Rough figures, taken from calculations and perturbed at random

With approximate HSE, we obtain for a pair made of yttrium replacing zirconium and interstitial hydrogen in monoclinic ordered Hf₀.₅Zr₀.₅O₂ in Pc (alloy with ordered site occupancy) a binding energy (isolated defects minus complex) for Y_Zr⁻ + Hᵢ⁺ ⇌ (Y_Zr–Hᵢ)⁰ of -0.04 eV.

With approximate HSE, we obtain for a pair made of hafnium replacing aluminum and nitrogen replacing oxygen in alpha-aluminum(III) oxide in R-3c a binding energy (isolated defects minus complex) for Hf_Al⁺ + N_O⁰ ⇌ (Hf_Al–N_O)⁺ of -0.15 eV.

With approximate HSE, we obtain for a pair made of magnesium replacing zinc and interstitial zinc in wurtzite zinc monoxide in P6₃mc (remark: Mg_Zn–Zn_i(+2) has rearranged away from the named sites) a binding energy (isolated defects minus complex) for neutral pair from neutral constituents of -0.47 eV.

With approximate HSE, we obtain for a pair made of magnesium replacing titanium and interstitial hydrogen in anatase titanium(IV) oxide a binding energy (isolated defects minus complex) for neutral pair from neutral constituents of 2.76 eV.

With approximate HSE, we obtain for Sc on Hf's site next to Ti on Hf's site in HfO2 in Pca21 (remark: the host may rearrange around Sc_Hf–Ti_Hf(+2); the host may rearrange around Sc_Hf(+1)) a binding energy (isolated defects minus complex) for Sc_Hf⁺ + Ti_Hf⁺ ⇌ (Sc_Hf–Ti_Hf)²⁺ of -0.26 eV.

With approximate HSE, we obtain for a pair made of phosphorus on the indium site and silicon replacing indium in zinc-blende indium monophosphide a binding energy (isolated defects minus complex) for P_In⁰ + Si_In⁺ ⇌ (P_In–Si_In)⁺ of 0.57 eV.

With approximate HSE, we obtain for a pair made of aluminum replacing silicon and boron replacing silicon in 4H-carborundum a binding energy (isolated defects minus complex) for Al_Si⁰ + B_Si⁰ ⇌ (Al_Si–B_Si)⁰ of 0.38 eV.

With approximate HSE, we obtain for a pair made of zinc replacing gallium and interstitial lithium in α-gallium mononitride a binding energy (isolated defects minus complex) for neutral pair from neutral constituents of 3.99 eV.

With approximate HSE, we obtain for a pair made of boron replacing gallium and gallium on the arsenic site in zinc-blende gallium monoarsenide in F-43m (remark: B_Ga–Ga_As can rearrange into a lower defect) a binding energy (isolated defects minus complex) for B_Ga⁰ + Ga_As⁰ ⇌ (B_Ga–Ga_As)⁰ of 0.58 eV.

Calculations on a pair made of germanium on a lattice site and interstitial cobalt in c-elemental silicon with approximate HSE yield a binding energy (isolated defects minus complex) for Fermi energy at the valence band edge of -0.19 eV.

With approximate HSE, we obtain for a pair made of oxygen replacing nitrogen and a silicon vacancy in beta-trisilicon tetranitride (remark: the host may rearrange around O_N–v_Si(0); O_N–v_Si can rearrange into a lower defect; v_Si can rearrange into a lower defect) a binding energy (isolated defects minus complex) for O_N⁺ + V_Si⁻ ⇌ (O_N–V_Si)⁰ of 2.49 eV.

Calculations on a pair made of interstitial oxygen and interstitial oxygen in monoclinic zirconium(IV) oxide in P2₁/c with approximate HSE yield a binding energy (isolated defects minus complex) for Fermi level at the host's own trapped hole's level of -1.4 eV.

Calculations on a pair made of germanium replacing gallium and nitrogen replacing oxygen in monoclinic gallium sesquioxide with approximate HSE yield a binding energy (isolated defects minus complex) for Ge_Ga⁺ + N_O⁰ ⇌ (Ge_Ga–N_O)⁺ of 0.16 eV.

Calculations on a pair made of fluorine replacing oxygen and phosphorus replacing silicon in tetragonal hafnium(IV) silicate in I4₁/amd with approximate HSE (remark: the host may rearrange around F_O(-1); some electrons of P_Si(-3) may be the host's own) yield a binding energy (isolated defects minus complex) for F_O⁻ + P_Si³⁻ ⇌ (F_O–P_Si)⁴⁻ of 1.68 eV.

Calculations on a pair made of carbon replacing oxygen and magnesium replacing silicon in α-quartz silicon(IV) oxide with approximate HSE yield a binding energy (isolated defects minus complex) for C_O⁰ + Mg_Si⁻ ⇌ (C_O–Mg_Si)⁻ of 2.37 eV.

With approximate HSE, we obtain for a pair made of molybdenum replacing tungsten and interstitial hydrogen in 2H-tungsten(IV) selenide a binding energy (isolated defects minus complex) for Mo_W⁰ + Hᵢ⁺ ⇌ (Mo_W–Hᵢ)⁺ of -0.08 eV.